Surrogate-model predictions

crystal	symmetry	system	method	remark	result
θ-Al2O3	-	O vacancy next to an extra, interstitial Be atom	ML-predicted HSE06	shallow levels aren't counted	+1/0 level relative to the VBM 5.44 eV
bulk 2H-WS2	-	complex of a Na_W substitution and yttrium in place of one tungsten atom	ML-HSE06	-	energy gain upon Na_W(-1) + Y_W(-1) → Na_W–Y_W(-2) 0.7 eV
polar orthorhombic HfO2	-	copper interstitial beside silicon at a hafnium site	ML-estimated HSE06	-	binding energy (positive if they attract) (Si_Hf(+1) + Cu_i(+2) → Si_Hf–Cu_i(+3)) 0.97 eV
diamond	-	complex of Ge replacing a C atom and a Li atom at an interstitial site	ML-estimated HSE06	-	fixed-charge binding energy (q = -1) 1.48 eV
orthorhombic Si2N2O	-	Zn replacing a Si atom next to a vacant O site	ML-HSE06	shallow levels aren't counted	transition level for +1/0 relative to the VBM 0.67 eV
cassiterite (SnO2)	-	single Ge atom replacing Sn and one N atom in an interstitial position side by side	ML-estimated HSE06	shallow levels aren't counted	transition level above valence band (+1/0) 2.06 eV
wurtzite ZnO	-	Be interstitial and the Li_i defect on neighbouring sites	ML-estimated HSE06	-	binding energy evaluated at the conduction band's bottom -0.48 eV
4H-SiC	-	one Ge atom in place of a host Si atom paired with the Li_i defect at nearest-neighbour distance	ML-HSE06	-	stabilization energy of the pair in Ge_Si(0) + Li_i(-1) → Ge_Si–Li_i(-1) 0.07 eV
β-Ga2O3	-	Br_O-W_Ga complex	surrogate HSE06	shallow levels aren't counted	transition level for +3/+2 relative to the VBM 1.92 eV
Hf0.5Zr0.5O2 in hafnia's polar orthorhombic form, with Hf and Zr in alternate (001) planes	-	first-neighbour pair formed by an extra Li atom between lattice sites and substitutional Ge on the Zr site	surrogate HSE06	-	energy released by the reaction Ge_Zr(-2) + Li_i(+1) → Ge_Zr–Li_i(-1) 0.84 eV
wurtzite AlN	-	nearest-neighbour pair of the C-on-Al substitution and As substituting for Al	surrogate HSE06	shallow levels aren't counted	thermodynamic +1/0 level above the valence band 3.78 eV
zinc-blende CdTe	-	nearest-neighbor pair of a carbon atom occupying a tellurium site and carbon replacing a cadmium atom	ML-HSE06	-	charge-neutral pair binding energy 2.62 eV
wurtzite GaN	P63mc	Mn on Ga's site next to Sr on Ga's site	estimated HSE06	-	binding energy of the pair in charge state -1 0.43 eV
wurtzite BeO	-	Cr_i-H_i pair	estimated HSE06	shallow levels aren't counted	transition level for +3/+2 relative to the VBM 2.93 eV
zircon-type HfSiO4	-	first-neighbour pair formed by a single B atom replacing Si and the Ni_Si substitutional defect	ML-estimated HSE06	-	binding energy (positive if they attract) (B_Si(-1) + Ni_Si(-1) → B_Si–Ni_Si(-2)) 0.02 eV
ZrO2	-	diffusing Ti interstitials in the +2 charge state, tetragonal	ML-r2SCAN	-	migration energy 2.12 eV